# ML estimates (not simulated directly)

compound, space group, functional, ε(0)
Ca9Ta2S2O20, "R-3m, rhombohedral", ML-DFT (r2SCAN), 15.6
Sr4InO7, P21, ML-r2SCAN and HSE06, 13.2
Pt3B7O13Br, "F-43c, cubic", ML-r2SCAN+U and HSE06, 9.5
LaAcAl2O6, "Fm-3m, cubic", ML-DFT (r2SCAN), 28.5
Sc7In24AlS48, "R3, rhombohedral", ML-r2SCAN+rVV10, 18.4
NiAlGeO4, I-4, ML-DFT (r2SCAN), 7.3
Sn2TeO6, "Pbcn, orthorhombic", ML-hybrid DFT (HSE06), 17.5
LaNiAsO6, "P6_322, hexagonal", ML-r2SCAN and HSE06, 13.6
Ga2S3, Cc, ML-r2SCANh, 8.7
Co2InAlO6, "C2/m, monoclinic", ML-r2SCAN+U and HSE06, 9.5
Na3Ag3ZnF8, R-3m, ML-DFT (r2SCAN), 7.2
Cu2GeO4, "Pnma, orthorhombic", ML-DFT (r2SCAN), 8.1